Rough figures, taken from calculations and perturbed at random

approximate HSE06 predicts that a nearest-neighbor pair of silicon in place of one indium atom and magnesium on the indium site in bixbyite In2O3 has a ε(+1/0) referenced to the valence band edge of 0.98 eV.

approximate HSE06 gives substitutional Nb on the Mo sublattice paired with a vacancy on the Mo site in molybdenite (MoS2) in P63/mmc a thermodynamic -1/-2 level above the valence band of 0.76 eV.

approximate HSE06 predicts that a complex of vanadium replacing silicon and the carbon self-interstitial in 4H-SiC has a pairing energy for (vanadium_{Si}-C_{i})^× formed from vanadium_{Si}^× + C_{i}^× (positive = bound) of 2.31 eV.

approximate HSE06 predicts that the zirconium vacancy beside a Hf_Zr substitution in monoclinic ZrO2 (remark: Hf_Zr–v_Zr can rearrange into a lower defect; v_Zr can rearrange into a lower defect) has a stabilization energy of the pair in Hf_Zr(0) + v_Zr(-4) → Hf_Zr–v_Zr(-4) of 0.19 eV.

approximate HSE06 predicts that the first-neighbour pair formed by a vacancy on the Sc sublattice and Al substituting for Sc in bixbyite Sc2O3 (remark: the host may rearrange around Al_Sc–v_Sc(+1)) has a E(+1/0) − E_VBM of 1.26 eV.

approximate r2SCAN gives vacancy-assisted Ge on Ni sites (with V_Ni) in NiSi (orthorhombic) a long-range migration barrier (along [0 1 0]) of 2.21 eV.

approximate HSE06 gives the S_O-V_O pair in β-Ga2O3 a binding energy of the pair in charge state 0 of 0 eV.

approximate HSE06 predicts that an Al atom occupying a Zr site next to a Si_Hf substitution in HfZrO4 in Pc (an ordered alloy) (remark: some electrons of Al_Zr–Si_Hf(-2) may be the host's own; some electrons of Al_Zr–Si_Hf(-3) may be the host's own) has a transition level above valence band (-2/-3) of 5.35 eV.

approximate HSE06 gives the O vacancy and the C_O substitutional defect on neighbouring sites in monoclinic HfO2 (remark: C_O–v_O(+8) may not be converged; C_O–v_O(+6) may not be converged) a transition level above valence band (+8/+6) of 1.18 eV.

approximate HSE06 gives Be on Ga's site next to Si on In's site in In0.5Ga0.5As, with In and Ga in alternate (001) planes (the real alloy is mostly random) a binding energy, neutral complex from neutral partners of 0.63 eV.

approximate HSE06 gives B on Si's site next to Mg on Si's site in α-quartz SiO2 (remark: the host may rearrange around Mg_Si(0)) a charge-conserving binding energy for B_Si(0) + Mg_Si(0) → B_Si–Mg_Si(0) of 2.49 eV.

approximate HSE06 predicts that a vacant Zn site in the first coordination shell of a vacant Zn site in zinc-blende ZnS in F-43m (remark: v_Zn–v_Zn can rearrange into a lower defect) has a binding energy for v_Zn(-2) + v_Zn(0) → v_Zn–v_Zn(-2) of 0.94 eV.